# Learned estimates of DFT results for known or invented materials

Task: estimate the ML-r²SCAN+rVV10, quasi-harmonic to first order result for tetragonal Zn3BeO4 (space group #121).
Answer: average linear CTE at 300 K (r2SCAN) 5 ×10⁻⁶ K⁻¹

Task: estimate the ML-r2SCAN result for tetragonal K2Hf3O7 (space group #113) (remark: without LO-TO splitting).
Answer: ω_max(Γ) 832 1/cm